ML-r²SCAN+rVV10 with HSE06 band edges gives the Al3Sc (111)/KCl (110) (rock salt structure) interface a Schottky barrier to the conduction band of 2.35 eV.